Estimated by a model fitted to DFT

ML-HSE predicts that vanadium (V, which isn't a vacancy) on Si's site next to vanadium (V, which isn't a vacancy) on Si's site in 4H-SiC [P63mc] (remark: shallow levels aren't counted) has a double donor level (2+/+) above E_v of 0.45 eV.